# Approximate values from a learned model for known or invented materials

Ag2ZrSe3 (10-1) (space group C2/m) | ML-r²SCAN | surface energy per unit area: 0.3 J/m^2
manganese in platinum at 600 K | ML-r²SCAN | ΔG_seg at grain boundaries: 0.1 eV